# Neural-network predictions for known or invented materials (not first-principles results)

ML-r²SCAN+rVV10 run on AlRhSe3 (Pnma) finished: mh* = 1.76 m_e
ML-DFT (r2SCAN) run on Ir3AuTe2 (I4_132) finished: electronic contribution to the dielectric constant = 23.6
ML-HSE06 + spin-orbit coupling run on junction between InxGa1−xP (x = 0.6875) and InxGa1−xAs (x = 0.125), pseudomorphic on GaAs(110) (remark: this method failed a lab check) finished: electron barrier from the first layer into the second layer = -0.14 eV
ML-PBE0 run on SrTe3W2S4 (C2/m) finished: predicted energy gap = 1.26 eV
ML-hybrid DFT (HSE06) run on NaZrVO5 (C2/c) finished: electronic contribution to the dielectric constant = 3.62
ML-DFT (r2SCAN) run on La2Zn3Ir (R-3m), neutral lanthanum vacancy defect (Vac(La)), La-rich regime finished: formation energy E_f = 1.34 eV
ML-r²SCAN+rVV10 run on Ge0.57Te0.15Se0.28 glass (remark: a learned potential made the glass) finished: modulus of elasticity = 36.5 GPa
ML-r²SCAN+rVV10 run on K2AlTe2 (C2/c) finished: bulk modulus B = 17.4 GPa
ML-r²SCAN+rVV10 run on KLiInI3 (P2_1/m) finished: E_f = -1.15 eV/atom
ML-r²SCAN+rVV10 with HSE06 band edges run on Fd-3m YNi2(110) on Fd-3m La2Hf2O7(110) (remark: this method failed a lab check) finished: electron injection barrier = 1.59 eV
ML-r²SCAN+rVV10 with HSE06 band edges run on Fe(110)/BaF2(111) (fluorite type) interface finished: electron injection barrier = 2.87 eV
ML-hybrid DFT (HSE06) run on germanium disulphide (Fdd2), nickel dopant on a germanium site (Ni(Ge)) (remark: further charges may be stable) finished: ε(+1/0) − Ev = 0.21 eV
ML-r²SCAN+rVV10 run on Pb2InI5 (P21/c) finished: mh* = 1.19 m_e
ML-r²SCAN+rVV10 run on V38H30CuN4O4 (P-1) finished: E_f = -0.57 eV/atom
an ML model of a dielectric-dependent hybrid + spin-orbit coupling run on LaLuO3/SrSnO3 on BiInO3(001) (remark: this method failed a lab check) finished: hole barrier from the first layer into the second layer = 0.97 eV
ML-DFT (r2SCAN) run on Y4Sc2Al12Co3Si6 (Imm2) finished: bulk modulus B = 107 GPa
ML-r²SCAN+rVV10 with HSE06 band edges run on TiAl(101)/HfGeO4(112) (scheelite type) interface finished: electron injection barrier = 2.08 eV
ML-DFT (r2SCAN) run on Mn5Nb15Sb4Mo6 (Cmmm) finished: E_f = -0.13 eV/atom
ML-r²SCAN+U run on Ba4MnTa3O12 (P1) finished: E_f = -3.20 eV/atom
ML-r²SCAN+rVV10 run on Al(001)/LaScO3(010) (orthorhombic perovskite type) interface (remark: this method failed a lab check) finished: W_sep = 1.51 J/m²
ML-r²SCAN+D3 run on amorphous Sb25Ga11Se18S46 (remark: a learned potential made the glass) finished: formation energy E_f = -0.30 eV/atom
ML-DFT (r2SCAN) run on C10H11NOS (P-1), neutral oxygen vacancy defect (Vac(O)), O-rich regime finished: formation energy E_f = 2.74 eV
ML-DFT (r2SCAN) run on CaZr3Co4In8 (Cmcm) finished: modulus of rigidity (G) = 46.8 GPa
ML-r²SCAN+U run on Na3Mg12CoO16 (Im-3m) finished: bulk modulus B = 144 GPa